Source of all values: a machine-learned model estimating the named method's output, not calculations or measurements. Some random noise has been added.

For the Be-on-Si substitution at the interface between PtIn2 and Si(111) (remark: an idealized interface), surrogate r2SCAN gives the segregation energy as -1.37 eV.
Checked the surrogate HSE06 binding energy of the added interstitial for one S atom in an interstitial position held at a monovacancy with one C substituted in its first shell in silicon (remark: all defects neutral) and got 5.24 eV.
With the surrogate HSE06 functional, the defect-pair binding energy for an extra Fe atom between lattice sites immediately neighbouring the Al_i defect in hafnon, HfSiO4 (remark: all defects neutral) works out to 0.0 eV.
If surrogate r2SCAN is used for a single P atom replacing Ge sitting between the CaSi film and the Ge(110) surface (remark: an idealized interface), the resulting dopant segregation energy (best interface site relative to the semiconductor interior, negative if the interface is preferred) is about -1.3 eV.
Question: For a vacancy decorated with one B and one Be on adjacent substitutional sites in Ge (Fd-3m), what is the vacancy-dopant cluster binding energy (amount by which the neutral cluster lies below all its isolated neutral parts) in surrogate HSE06? Answer: 0.7 eV.
The short answer is that the surrogate r2SCAN interfacial dopant segregation energy for an interstitial B atom at the junction of PdSi and Ge(111) (remark: an idealized interface) is -2.73 eV.
Using surrogate r2SCAN, we find that the solute segregation energy (energy with the dopant at its preferred interface site less that with it in the semiconductor) for Al at an interstitial site at the Hf2Si/Ge(001) interface (remark: an idealized interface) is -2.7 eV.
The surrogate HSE06 functional places the pair binding energy (energy of the isolated neutral defects minus that of the neutral pair) for an interstitial Zn atom and Ag at an interstitial site side by side in quartz-type GeO2 at about 0.46 eV.
Evaluating the binding energy (energy released when two neutral defects form a neutral pair) for SiGe with the C-on-Si substitution sitting right next to interstitial Ni with surrogate HSE06 gives about 0.4 eV.
